Surrogate-model predictions

Formula  Functional  Remark  Work of separation [J/m²]
Ni₃Se₂(101̄1) [R32] grown on Ta₂AlC(0001) [P6₃/mmc]  ML-r2SCAN+rVV10  -  3.28
CuAu(101) on top of Si₃N₄(0001) (α-silicon nitride type)  ML-r2SCAN+rVV10  this method failed its lab check  1.17
Sr(101̄1) [P6₃/mmc] grown on PdSi(111) [Pnma]  ML-r2SCAN+rVV10  -  2.04
Co(110) [Fm3̄m] grown on LaYO₃(001) [Pnma]  ML-r2SCAN+rVV10  this method failed a lab check: work of separation  2.07
Nb₄N₅(001) [I4/m] grown on AuSn(101̄1) [P6₃/mmc]  ML-r2SCAN+rVV10  -  1.3
Ti₃Al(0001) [P6₃/mmc] grown on Na(100) [Im3̄m]  ML-r2SCAN+rVV10  -  1.16
RbLaS₂(101̄4) [R3̄m] grown on Na₂Te(110) [Fm3̄m]  ML-r2SCAN+rVV10  -  0.38
Li(110) on top of B-type pentoxide-structured Nb₂O₅(100)  ML-r2SCAN+rVV10  this method failed a lab check: a work of adhesion's change between two substrates  2.26
Pm-3m ThRh3(100) on F-43m Li2AgSb(100)  ML-r2SCAN+rVV10  this method failed a lab check: work of separation  2.97
Ca(111) [Fm3̄m] grown on BaPd(010) [Cmcm]  ML-r2SCAN+rVV10  -  0.85
Fm-3m Yb(110) on Fd-3m NdMg2(110)  ML-r2SCAN+rVV10  -  1.53
YRh₂(111) [Fd3̄m] grown on LaRu₂(111) [Fd3̄m]  ML-r2SCAN+rVV10  -  3.9